NbSe$_2$/1L-WSe$_2$ was studied in ML-r2SCAN+rVV10 with HSE06 band edges (remark: this method failed a lab check), where its electron barrier equals 1.85 eV.
ordered ZnZr$_{0.25}$Ti$_{0.75}$O$_3$ (space group I4mm, no. 107) was studied in ML-r²SCAN, where its static dielectric constant equals 60.0.
Within ML-r2SCAN+rVV10, a tetragonal TaRu(101)/HfO$_2$(110) [Pca2$_1$] stack (remark: this method failed a lab check) is found to have a work of separation of 2.54 J/m².
Within ML-r²SCAN, BaPtAg2In4 (space group Pmmm) is found to have a shear modulus of 25.7 GPa.
Within ML-r²SCAN, Zr at infinite dilution in V (space group Pm-3n, no. 223) is found to have a heat of solution from its element of 1.13 eV.
Within ML-HSE06, a (110)-oriented trirutile Bi$_2$MgO$_6$ surface (from the bulk band edges) is found to have an ionization energy of 8.76 eV.
The (0001) surface of Zr2Tc2Sn5Ge4C3 (space group P63/mmc) was studied in ML-BEEF-vdW, on RPBE's structures, where its adsorption energy of H by BEEF-vdW equals 0.08 eV.
Within ML-r²SCAN, Rh at infinite dilution in Ga (space group Fm-3m, no. 225) is found to have a heat of solution from its element of -1.31 eV.
Within ML-r²SCAN, Al2Pb2O7 (space group P-1) is found to have a formation energy of -1.99 eV/atom.
amorphous Si-Na-B-O (cation ratio Si:Na:B = 59:28:13) was studied in ML-r2SCAN with HSE06's shift (remark: a learned potential made the glass; this method failed a lab check), where its estimated Tauc gap equals 6.29 eV.
Rh$_2$Cu$_2$Zn$_2$Ge (space group I4/mmm, no. 139) was studied in ML-r2SCAN+rVV10, where its estimated band gap equals 0.00 eV.
Ir at infinite dilution in face-centered cubic Mg was studied in ML-r²SCAN, where its heat of solution from its element equals -1.04 eV.
NaNi$_2$BO$_4$ (space group Pmn2$_1$, no. 31) was studied in ML-r²SCAN, where its electronic permittivity by r2SCAN equals 3.94.
Within ML-r²SCAN, Pd3V2S8 (space group Pbam) is found to have a bulk modulus of 29.0 GPa.
Within ML-r²SCAN, amorphous SiO$_2$/HfO$_2$ with a mixed-oxide dipole layer (50% Ho, 50% Sr) (remark: a learned potential made the glass; this method failed a lab check; the HfO2 is largely crystalline) is found to have a threshold shift of -0.806 V.
Within ML-r2SCAN+U, Mg8Mn7PdO16 (space group P-1) is found to have a bulk modulus of 159 GPa.